Surrogate-model predictions for known or invented materials:

crystal	theory	remark	n-type Schottky barrier [eV]
LaZn₄/Ge(111) contact	ML-r2SCAN with HSE06 band edges	this method failed a lab check	0.47